Estimated by a model fitted to DFT

1. HfO<sub>2</sub> in Pca2<sub>1</sub>, substitutional copper impurity at the hafnium site paired with a substitutional magnesium impurity at the hafnium site: ML-predicted hybrid DFT (HSE06) association energy (E<sub>F</sub> at the CBM, energy cost of separating the pair) -0.66 eV